Sr2Co2SiSn3Ir10 in #8; ML-DFT (r2SCAN); second-order elastic constant C66: 67.4 GPa
Ni2SiF8 in C2/m; ML-r²SCAN+U; second-order elastic constant C66: 25.2 GPa
BiGaRh2S6 in P21/m; ML-DFT (r2SCAN); second-order elastic constant C66: 34.1 GPa
Sr2PdZnSn4 in #38; ML-DFT (r2SCAN); second-order elastic constant C66: 27.9 GPa
Ba2PdCu4Ga3 in #115; ML-DFT (r2SCAN); second-order elastic constant C66: 9.6 GPa
InSr4Ni5O15 in #65; ML-r²SCAN+U; second-order elastic constant C66: 71.7 GPa
CaLaFeCu in #38; ML-DFT (r2SCAN); second-order elastic constant C66: 21.8 GPa
SrZnAg in #62; ML-DFT (r2SCAN); second-order elastic constant C66: 14.7 GPa
Hg2OF3 in #6; ML-DFT (r2SCAN); second-order elastic constant C66: 10.6 GPa
ScSi2 in #63; ML-DFT (r2SCAN); second-order elastic constant C66: 87.5 GPa
Sr2Ca2HfScIr6Pt8 in Pm; ML-DFT (r2SCAN); second-order elastic constant C66: 71.0 GPa
CuSbNH2S2 in #19; ML-DFT (r2SCAN); second-order elastic constant C66: 21.2 GPa